Machine-learning estimates, not calculations

formula & space group & case & theory & result \\
\hline
bulk 2H-WS2 & - & complex of one Na atom in place of a host W atom and one Ge atom in place of a host W atom at nearest-neighbour separation & ML-estimated HSE06 & binding energy (attraction positive) for Ge_W(-1) + Na_W(-1) → Ge_W–Na_W(-2) 0.47 eV \\
InGaZnO4 & P2/m & K on Ga's site next to Sr on In's site, an ordered alloy & ML-HSE06 & association energy for K_Ga(0) + Sr_In(0) → K_Ga–Sr_In(0) 0.73 eV \\
diamond cubic silicon & Fd-3m & H interstitial neighboring a vanadium interstitial & ML-hybrid DFT (HSE06) & binding energy for Fermi energy at the valence band edge (energy released on pairing) 0.48 eV \\
β-Si3N4 & - & Y_Si-Zr_Si pair & ML-predicted HSE06 & energy released by the reaction Y_Si(-1) + Zr_Si(-1) → Y_Si–Zr_Si(-2) -0.31 eV \\
monoclinic HfO2 & - & potassium substituting for hafnium next to scandium at a hafnium site & ML-HSE06 & binding energy for E_F pinned at mid-gap -0.42 eV \\
corundum (Al2O3) & - & B_Al-Ga_Al complex & surrogate HSE06 & binding energy for E_F pinned at the valence band's top -0.04 eV \\
β-Ga2O3 & - & single S atom replacing O in the first coordination shell of a single I atom replacing O & surrogate HSE06 & E_B (neutral) 0.15 eV \\
4H-SiC & - & Be on Si's site next to interstitial N & estimated HSE06 & binding energy (positive if they attract) (Fermi level at mid-gap) 1.96 eV \\
m-ZrO2 & - & hydrogen atom at an interstitial site beside arsenic in place of one oxygen atom & surrogate HSE06 & pair binding energy (As_O(+5) + H_i(+1) → As_O–H_i(+6)) -0.41 eV \\
cubic Y2O3 & Ia-3 & complex of the C_Y substitutional defect and Si on the Y sublattice at nearest-neighbour separation & ML-predicted HSE06 & pair binding energy at total charge -4 1.76 eV \\
HfZrO4 & Pc & nearest-neighbour configuration of an extra Mn atom between lattice sites and the H interstitial, an ordered alloy & estimated HSE06 & association energy for H_i(+1) + Mn_i(+5) → H_i–Mn_i(+6) -0.47 eV \\
α-quartz SiO2 & - & Nb substituting for Si next to a Li interstitial & estimated HSE06 & binding energy when E_F lies at the conduction band's bottom 0.49 eV \\
hexagonal La2O3 & P-3m1 & complex of a vacancy on the La site and a Fe atom at an interstitial site & ML-HSE06 & neutral binding energy 6.65 eV \\
wurtzite AlN & P63mc & first-neighbour pair formed by one Br atom in place of a host N atom and one N atom in an interstitial position & ML-predicted HSE06 & binding energy, neutral complex from neutral partners 2.81 eV \\
orthorhombic Si2N2O & - & C_N-Li_Si pair & ML-estimated HSE06 & binding energy associated with C_N(-1) + Li_Si(-2) → C_N–Li_Si(-3) -0.59 eV \\
wurtzite GaN & P63mc & interstitial Fe atom adjacent to Y on the Ga sublattice & estimated HSE06 & binding energy for all-neutral constituents 0.29 eV \\